{"formula": "hexagonal Eu(OH)3", "xc": "ML-DFT-r2SCAN", "hole Fröhlich coupling constant": 4}
{"formula": "In2SbP", "sg": "P-4m2", "xc": "ML-r2SCAN+rVV10 and r2SCAN", "hole Fröhlich coupling constant": 0.15}
{"formula": "Cs3Sn3BiP2", "sg": "Pmmn", "xc": "ML-DFT-r2SCAN", "hole Fröhlich coupling constant": 1.4}
{"formula": "Sr2Sb2O7", "sg": "Fd-3m", "xc": "ML-DFT-r2SCAN", "hole Fröhlich coupling constant": 4}
{"formula": "Sr4FeNbO8", "sg": "Cmmm", "xc": "ML-DFT-r2SCAN", "hole Fröhlich coupling constant": 6}
{"formula": "BaLaCuSeS2", "sg": "Cmcm", "xc": "ML-r2SCAN+rVV10 and r2SCAN", "hole Fröhlich coupling constant": 2.4}
{"formula": "Tb3AuSiS7", "sg": "P63", "xc": "ML-DFT-r2SCAN", "hole Fröhlich coupling constant": 1.7}
{"formula": "Ho2VO4(PO4)", "sg": "P2/m", "xc": "ML-DFT-r2SCAN", "hole Fröhlich coupling constant": 7}
{"formula": "HgAl4As4S", "sg": "R3m", "xc": "ML-DFT-r2SCAN", "hole Fröhlich coupling constant": 0.7}
{"formula": "La4N2S3", "sg": "C2/m", "xc": "ML-DFT-r2SCAN", "hole Fröhlich coupling constant": 2.4}
{"formula": "RbTi3SbO9", "sg": "P-6c2", "xc": "ML-DFT-r2SCAN", "hole Fröhlich coupling constant": 7}
{"formula": "Ga4SiBi2Se2O15", "sg": "P312", "xc": "ML-DFT-r2SCAN", "hole Fröhlich coupling constant": 4}